Machine-learning estimates, not calculations

1. 4H-SiC (P63mc), complex of B at a Si site and F replacing a C atom: estimated HSE06 binding energy associated with B_Si(-1) + F_C(+3) → B_Si–F_C(+2) 3.14 eV
2. monoclinic HfO2 (P21/c), interstitial nickel beside a tin atom occupying a hafnium site: ML-estimated HSE06 binding energy, neutral complex from neutral partners 0.39 eV
3. quartz (SiO2) (P3221), complex of silver at a silicon site and fluorine substituting for oxygen: ML-HSE06 binding energy (positive if they attract) (between neutral defects) 6.75 eV
4. HfZrO4 (Pc), Li_Hf-Zr_Hf complex, an ordered alloy: ML-HSE06 charge-conserving binding energy for Li_Hf(0) + Zr_Hf(0) → Li_Hf–Zr_Hf(0) 0.17 eV
5. wurtzite AlN, Li substituting for Al next to a Na atom at an interstitial site: ML-estimated HSE06 binding energy in the neutral charge state 5.84 eV
6. α-Al2O3, Zr_Al substitutional defect directly beside Cu substituting for Al: ML-predicted HSE06 binding energy (positive if they attract) (Cu_Al(0) + Zr_Al(+1) → Cu_Al–Zr_Al(+1)) 0.44 eV
7. diamond cubic elemental silicon (Fd-3m, no. 227), complex of substitutional Pd and the vanadium interstitial: ML-estimated hybrid DFT (HSE06) binding energy (positive if they attract) (Pd_Si(0) + vanadium_i(+1) → Pd_Si–vanadium_i(+1)) 1.26 eV
8. hexagonal La2O3, Ca at a La site paired with Lu on the La site: surrogate HSE06 binding energy, neutral complex from neutral partners 0.2 eV
9. wurtzite GaN (P63mc), first-neighbour pair formed by substitutional Mo on the Ga site and Si on the Ga sublattice: estimated HSE06 binding energy of the +2 complex -0.36 eV
10. Cu2O (Pn-3m), Ti_Cu-V_O pair: ML-estimated HSE06 fixed-charge binding energy (q = +1) -0.01 eV
11. InGaZnO4 (P2/m), substitutional F on the O sublattice next to Mg on the Ga site, an ordered alloy: ML-estimated HSE06 binding energy of the 0 complex 0.69 eV